Approximate values: calculated results with some random noise added.

Using approximate r2SCAN, we find that the segregation energy (from the interior of Al0.5Ga0.5As) for interstitial Cu at the Al0.5Ga0.5As/GaAs(001) interface (1.56×10¹⁴ cm⁻²) is about 0.08 eV.
Next is the In0.5Al0.5P/In0.5Ga0.5P(001) heterostructure with an interfacial P atom replaced by Sb (1.55×10¹⁴ cm⁻²), where approximate r2SCAN puts the segregation energy (from the interior of In0.5Al0.5P) at about -0.1 eV.
For Te in place of As or P at the interface of In0.5Ga0.5As on InP(001) (1.43×10¹⁴ per cm²), the segregation energy (from the interior of In0.5Ga0.5As) at the approximate r2SCAN level of theory is 0.0 eV.
Within approximate HSE06, the segregation energy (from the interior of Ge) for Ge on (001)-oriented Si0.25Ge0.75 with Te occupying Ge or Si lattice sites at the interface (1.59×10¹⁴ cm⁻²) (remark: the alloy is an ordered stand-in) comes to -0.10 eV.
At the approximate HSE06 level, the segregation energy (from the interior of In0.25Ga0.75As) for the In0.25Ga0.75As/GaAs(001) heterostructure with an interfacial As atom replaced by C (1.56×10¹⁴ cm⁻²) is about 0.1 eV.
With approximate HSE06, the segregation energy (from the interior of Si0.5Ge0.5) for substitutional Mg on Ge or Si sites at the Si0.5Ge0.5/Si(111) interface (1.95×10¹⁴ cm⁻²) (remark: the alloy is an ordered stand-in) is about 0.1 eV.
Our approximate r2SCAN estimate of the segregation energy (from the interior of Si0.5Ge0.5) for Zn in place of Ge or Si at the interface of Si0.5Ge0.5 on Si(110) (0.6×10¹⁴ per cm²) (remark: the alloy is an ordered stand-in) is 0.03 eV.
Density functional theory with approximate HSE06 puts the segregation energy (from the interior of Si0.75Ge0.25) for Mg in place of Ge or Si at the interface of Si on Si0.75Ge0.25(001) (1.66×10¹⁴ per cm²) (remark: the alloy is an ordered stand-in) at about -0.1 eV.
For the segregation energy (from the interior of GaN) of Fe in place of Al or Ga at the interface of Al0.25Ga0.75N on GaN(0001) (2.85×10¹⁴ per cm²), approximate r2SCAN yields 0.0 eV.
For substitutional S on Ge or Si sites at the Si0.5Ge0.5/Si(111) interface (1.95×10¹⁴ cm⁻²) (remark: the alloy is an ordered stand-in), we find the approximate HSE06 segregation energy (from the interior of Si) to be about 0.0 eV.
System: Be incorporated on Ga or In sites at the In0.25Ga0.75As/GaAs(001) heterojunction interface (1.56×10¹⁴ cm⁻²); functional: approximate r2SCAN; segregation energy (from the interior of GaAs): about -0.1 eV.
Approximate HSE06 | substitutional Mg on Ge or Si sites at the Si0.75Ge0.25/Si(110) interface (1.19×10¹⁴ cm⁻²) (remark: another sort of site lies lower; the alloy is an ordered stand-in) | segregation energy (from the interior of Si0.75Ge0.25) | about 0.0 eV
Question: For C substituting for Ge or Si at the Si/Si0.75Ge0.25(001) interface (1.66×10¹⁴ cm⁻²) (remark: the alloy is an ordered stand-in), what is the segregation energy (from the interior of Si0.75Ge0.25) in approximate HSE06? Answer: -0.07 eV.
For the Si0.5Ge0.5/Ge(001) heterojunction with an interfacial Ge or Si atom replaced by Tl (1.55×10¹⁴ cm⁻²) (remark: the alloy is an ordered stand-in), the segregation energy (from the interior of Ge) at the approximate r2SCAN level of theory is 0.1 eV.
